Properties predicted by machine learning for possibly hypothetical materials:

crystal & space group & case & method & remark & result \\
\hline
Ba4Na3LiAs4 & P2 & V_Na×, Na-rich growth conditions & ML-r2SCAN+rVV10 & - & defect formation enthalpy ΔH_f 1.44 eV \\
BAs (100) with a TiC (100) overlayer & - & - & ML-r2SCAN+rVV10 with HSE06 band edges & this method failed a lab check & electron Schottky barrier 1.42 eV \\
Ia-3 La2O3(110) on I41/amd BaCu2O2(001) & - & - & ML-r2SCAN+rVV10 with HSE06 band edges & - & valence band step from BaCu2O2 to La2O3 -1.56 eV \\
amorphous Zr64Hf16Al12Si8 oxynitride with 33% N & - & - & ML-r2SCAN+rVV10 & a learned potential made the glass & Young's modulus 149 GPa \\
Rb6OBr4 & R-3c & temperature: 300 & ML-r2SCAN meta-GGA & - & average LTC at 300 K excluding isotope scattering, from r2SCAN Boltzmann transport calculations 0.42 W/m·K \\
a-S9Si15As6Se70 & - & - & ML-r2SCAN+D3 & a learned potential made the glass & formation energy per atom -0.17 eV atom⁻¹ \\
Sr2MnCr2Fe3O13 & C2/m & - & ML-r2SCAN+U & - & estimated energy band gap 1.18 eV \\
Zr3SiO8 & I-42m & Nb_Zr, under the most favorable growth conditions for the defect & ML-r2SCAN with HSE06 band edges & further charges may be stable & defect formation energy at mid-gap -0.07 eV \\
ZrNbIn2 & P4/mmm & - & ML-r2SCAN meta-GGA & - & shear modulus G 56 GPa \\
(3 1 1) Ca2PtAg surface & Fm-3m & - & an ML model of the study of adsorption in HSE06+D4 (starting from r2SCAN's structures) & - & CH3 adsorption energy (HSE06+D4) 0.36 eV \\
Si0.75Ge0.25/GaAs on In0.25Ga0.75As(001) & - & - & ML-HSE06 + spin-orbit coupling & this method failed a lab check & valence band step from GaAs to Si0.75Ge0.25 0.08 eV \\
IrSi (011)/TiSi (001) & - & - & ML-r2SCAN+rVV10 & this method failed a lab check & interface separation energy 2.91 J m⁻² \\
crystalline Ir3W/a-HfO2, with 7 O/nm² at the interface & - & - & ML-r2SCAN meta-GGA & a learned potential made the glass & rigid work of separation 2.24 J m⁻² \\
Hf(0001) on Li3PO4(010) (lithiophosphate structure) & - & - & ML-r2SCAN+rVV10 & this method failed a lab check & work of interfacial separation per unit area 0.92 J m⁻² \\
a-Sb9Ge91 & - & - & ML-r2SCAN+rVV10 & a learned potential made the glass & dens. 5.45 g/cm3 \\
Zn0.5625Mg0.4375Se0.9375Te0.0625/AlP0.5625Sb0.4375 heterojunction, coherently strained to (001)-oriented Al0.8125Ga0.1875Sb & - & - & ML-HSE06 + spin-orbit coupling & this method failed a lab check & conduction band step from Zn0.5625Mg0.4375Se0.9375Te0.0625 to AlP0.5625Sb0.4375 -0.13 eV \\
K3LiPb2O6 & P-42m & - & ML-r2SCAN meta-GGA & - & m_h* 5.0 m₀ \\
TiS2/GaTe monolayer junction & - & - & ML-r2SCAN+rVV10 with HSE06 band edges & this method failed a lab check & electron Schottky barrier 1.81 eV \\
(1 1 0) IrCuB surface & Fdd2 & - & ML-RPBE & - & RPBE adsorption energy of H -0.39 eV \\
MoIr/GaN (0001) metal-semiconductor junction & - & - & ML-r2SCAN meta-GGA & - & interface energy E_int 2.05 J m⁻² \\
CeZrSc4Co2P7 & F222 & (001) surface & ML-r2SCAN meta-GGA & - & vacuum work function 3.73 eV \\
PtGa5 & I4/mcm & (110) surface & ML-r2SCAN meta-GGA & - & surface energy σ 0.77 J m⁻² \\
NpOF4 & I4/m & - & ML-DD-RSH-CAM with spin-orbit coupling & - & estimated energy band gap 6.39 eV \\
YHfTiIr2 & I-4m2 & - & ML-r2SCAN meta-GGA & - & estimated energy band gap 0.00 eV \\
Ca21Cd4In14SbP31 & P3m1 & P_In, under the most favorable growth conditions for the defect & ML-r2SCAN+rVV10 with HSE06 band edges & further charges may be stable & defect formation energy at mid-gap 1.71 eV \\
CrGe3Te5As3Au6 & P4 & - & ML-DFT (PBEsol) & - & ρ(300 K) 64 uOhm cm \\
BaZnGeS4 & I222 & Li_Ge & ML-r2SCAN with HSE06 band edges & further charges may be stable & ε(0/1−) − E_v 1.28 eV \\
MnTl3CuNiF9 & P2 & - & ML-r2SCAN+U & - & average electron effective mass 2.70 m₀ \\
Sr2ScTa3O11 & P-1 & Ta on Sc's site & ML-r2SCAN with HSE06 band edges & further charges may be stable & ε(1+/0) − E_v 4.85 eV \\
W2Pd3O8 & C2/m & - & ML-r2SCAN meta-GGA & - & average electron effective mass 1.62 m₀ \\
In0.5Al0.5P/In0.0625Al0.1875Ga0.75As0.75Sb0.25 heterojunction, coherently strained to (001)-oriented GaAs & - & - & ML-HSE06 + spin-orbit coupling & this method failed a lab check & valence band step from In0.0625Al0.1875Ga0.75As0.75Sb0.25 to In0.5Al0.5P -1.10 eV \\
Al(111) on Ti-ended Ti2AlN(0001) (211 MAX structure) & - & - & ML-r2SCAN+rVV10 & this method failed a lab check & work of interfacial separation per unit area 3.97 J m⁻² \\